Surrogate-model predictions for known or invented materials (not simulated directly)

AlN in contact with GaSb / ML-r²SCAN with hybrid band edges (remark: a learned potential made the glass; this method failed a lab check) / conduction band step from GaSb to AlN: 1.36 eV
SnxHf1−xO2 (x = 0.6) in contact with GaN / ML-r²SCAN with hybrid band edges (remark: a learned potential made the glass; this method failed a lab check) / conduction band step from GaN to Sn0.6Hf0.4O2: -0.27 eV
Ga0.8Si0.2O0.97N0.42 in contact with InGaAs2 / ML-r²SCAN with hybrid band edges (remark: a learned potential made the glass; this method failed a lab check) / conduction band step from InGaAs2 to Ga0.8Si0.2O0.97N0.42: 1.21 eV
Ge0.6Al0.4N1.2 in contact with GaN / ML-r²SCAN with hybrid band edges (remark: a learned potential made the glass; this method failed a lab check) / conduction band step from GaN to Ge0.6Al0.4N1.2: 0.73 eV
ZrxGe1−xO2 (x = 0.6) in contact with Ge / ML-r²SCAN with hybrid band edges (remark: a learned potential made the glass; this method failed a lab check) / conduction band step from Ge to Zr0.6Ge0.4O2: 2.14 eV
amorphous Si0.6Al0.4N1.2 on InP / ML-r²SCAN with hybrid band edges (remark: a learned potential made the glass; this method failed a lab check) / conduction band step from InP to Si0.6Al0.4N1.2: 2.28 eV
AlInO3 in contact with 4H-SiC / ML-r²SCAN with hybrid band edges (remark: a learned potential made the glass; this method failed a lab check) / conduction band step from 4H-SiC to AlInO3: -1.37 eV
CaHfO3 in contact with 1L-MoTe2 / ML-r²SCAN with hybrid band edges (remark: a learned potential made the glass; this method failed a lab check) / conduction band step from MoTe2 to CaHfO3: 2.83 eV
Pr2Hf2O7 in contact with GaN / ML-r²SCAN with hybrid band edges (remark: a learned potential made the glass; this method failed a lab check; 4f levels left out) / conduction band step from GaN to Pr2Hf2O7: 1.74 eV
amorphous Nb2O5 on Ga2AsSb / ML-r²SCAN with hybrid band edges (remark: a learned potential made the glass; this method failed a lab check) / conduction band step from Ga2AsSb to Nb2O5: 0.93 eV
CaHfO3 in contact with 1L-WS2 / ML-r²SCAN with hybrid band edges (remark: a learned potential made the glass; this method failed a lab check) / conduction band step from WS2 to CaHfO3: 3.03 eV
Si0.9Al0.1O1.19N0.51 in contact with 1L-WSe2 / ML-r²SCAN with hybrid band edges (remark: a learned potential made the glass; this method failed a lab check) / conduction band step from WSe2 to Si0.9Al0.1O1.19N0.51: 1.89 eV
Ga0.6Y0.4O1.5 in contact with InGaP2 / ML-r²SCAN with hybrid band edges (remark: a learned potential made the glass; this method failed a lab check) / conduction band step from InGaP2 to Ga0.6Y0.4O1.5: 0.78 eV
amorphous Ba0.8Al0.2O1.1 on Si / ML-r²SCAN with hybrid band edges (remark: a learned potential made the glass; this method failed a lab check) / conduction band step from Si to Ba0.8Al0.2O1.1: 1.17 eV
Si0.7Nd0.3O1.85 in contact with 1L-MoS2 / ML-r²SCAN with hybrid band edges (remark: a learned potential made the glass; this method failed a lab check; 4f levels left out) / conduction band step from MoS2 to Si0.7Nd0.3O1.85: 2.92 eV
Zn0.6Sc0.4O1.2 in contact with 4H-SiC / ML-r²SCAN with hybrid band edges (remark: a learned potential made the glass; this method failed a lab check) / conduction band step from 4H-SiC to Zn0.6Sc0.4O1.2: -0.79 eV
Ho2O3 in contact with 3C-SiC / ML-r²SCAN with hybrid band edges (remark: a learned potential made the glass; this method failed a lab check; 4f levels left out) / conduction band step from 3C-SiC to Ho2O3: 2.64 eV
Y0.9Nb0.1O1.6 in contact with 4H-SiC / ML-r²SCAN with hybrid band edges (remark: a learned potential made the glass; this method failed a lab check) / conduction band step from 4H-SiC to Y0.9Nb0.1O1.6: -0.11 eV
amorphous Ge0.9Y0.1O1.19N0.51 on monolayer MoSe2 / ML-r²SCAN with hybrid band edges (remark: a learned potential made the glass; this method failed a lab check) / conduction band step from MoSe2 to Ge0.9Y0.1O1.19N0.51: 0.26 eV
Si0.6Al0.4N1.2 in contact with GaAs / ML-r²SCAN with hybrid band edges (remark: a learned potential made the glass; this method failed a lab check) / conduction band step from GaAs to Si0.6Al0.4N1.2: 1.75 eV
Tb0.7Sn0.3O1.2N0.3 in contact with GaN / ML-r²SCAN with hybrid band edges (remark: a learned potential made the glass; this method failed a lab check; 4f levels left out) / conduction band step from GaN to Tb0.7Sn0.3O1.2N0.3: 0.21 eV
La0.7Zr0.3ON0.43 in contact with GaN / ML-r²SCAN with hybrid band edges (remark: a learned potential made the glass; this method failed a lab check) / conduction band step from GaN to La0.7Zr0.3O1N0.43: 1.00 eV
amorphous NbTaO5 on GaN / ML-r²SCAN with hybrid band edges (remark: a learned potential made the glass; this method failed a lab check) / conduction band step from GaN to NbTaO5: 0.89 eV
Si0.6Hf0.4O1.22N0.52 in contact with GaN / ML-r²SCAN with hybrid band edges (remark: a learned potential made the glass; this method failed a lab check) / conduction band step from GaN to Si0.6Hf0.4O1.22N0.52: 2.41 eV
ZrxGa1−xO (x = 0.7) in contact with 1L-MoTe2 / ML-r²SCAN with hybrid band edges (remark: a learned potential made the glass; this method failed a lab check) / conduction band step from MoTe2 to Zr0.7Ga0.3O1: 1.44 eV
GeO0.8N0.8 in contact with 4H-SiC / ML-r²SCAN with hybrid band edges (remark: a learned potential made the glass; this method failed a lab check) / conduction band step from 4H-SiC to Ge1O0.8N0.8: -0.33 eV
Sc0.8Al0.2Te1.5 in contact with GaN / ML-r²SCAN with hybrid band edges (remark: a learned potential made the glass; this method failed a lab check) / conduction band step from GaN to Sc0.8Al0.2Te1.5: 1.07 eV
amorphous La2Si2O7 on monolayer WSe2 / ML-r²SCAN with hybrid band edges (remark: a learned potential made the glass; this method failed a lab check) / conduction band step from WSe2 to La2Si2O7: 2.57 eV
Sn0.9Lu0.1O1.19N0.51 in contact with GaN / ML-r²SCAN with hybrid band edges (remark: a learned potential made the glass; this method failed a lab check) / conduction band step from GaN to Sn0.9Lu0.1O1.19N0.51: -0.78 eV
Al0.6Si0.4O1.03N0.44 in contact with GaN / ML-r²SCAN with hybrid band edges (remark: a learned potential made the glass; this method failed a lab check) / conduction band step from GaN to Al0.6Si0.4O1.03N0.44: 2.76 eV
TixGe1−xO2 (x = 0.7) in contact with InSb / ML-r²SCAN with hybrid band edges (remark: a learned potential made the glass; this method failed a lab check) / conduction band step from InSb to Ti0.7Ge0.3O2: 2.11 eV
PrYO3 in contact with GaN / ML-r²SCAN with hybrid band edges (remark: a learned potential made the glass; this method failed a lab check; 4f levels left out) / conduction band step from GaN to PrYO3: 1.44 eV